The ML-estimated band gap exhibited by CsAg2S2 is 1.46 eV.
IIRC the ML-estimated band gap energy of K₀.₈GaAg₀.₂Se₂O₆ (Pnma, No. 62) is around 6.02 electronvolts.
ML-estimated fundamental gap (Zr0.7Ta1.3N3.03O0.12): 1.63 eV
Keep in mind that the ML-estimated band gap of Ho3Si3Te10F is 0.70 eV.
The reference value for the ML-estimated band gap of Cd₂NbLuO₆ is 3.6 electron volts.
Table 1. Selected properties of La₂PCoO₆. ML-estimated band gap: 2.85 eV
The ML-estimated band gap E_g of ZnIn₂B₂Pb₂S₉ takes the value 1.47 eV.
We study Ho₃LuS₀.₂Se₅.₈, whose ML-estimated band-gap energy is 1.6 eV.
Al0.8In0.2As0.56Sb0.44 has an ML-estimated band gap of 1.37 eV at room temperature.
Bear in mind that CuPrCdS₃ has an ML-estimated band gap of 2.07 eV.
Chapter 3 focuses on MnGe₂S₄, with an ML-estimated band gap of 2.21 electron volts.
For the model, PbVNd₃O₈ (Cmcm, No. 63) gets an ML-estimated band gap energy of 3.43 eV.